Task: estimate the ML-r²SCAN result for Ba in Ir at 700 K.
Answer: Gibbs free energy of grain boundary segregation -2.67 eV

Task: estimate the ML-HSE06 result for Be4B2S6O25(0001) surface (P-3) (from the bulk band edges).
Answer: valence band maximum below the vacuum level 10.14 eV

Task: estimate the ML-r²SCAN result for Ca2GaVO6 (P21/c) (remark: without LO-TO splitting).
Answer: highest phonon wavenumber at q = 0 (without LO–TO splitting) 795 cm-1

Task: estimate the ML-r²SCAN result for Hg2ZnS3 (P42/mmc) (evaluated at temperature T = 300 K).
Answer: phonon thermal conductivity of the isotopically pure crystal 0.85 W m-1 K-1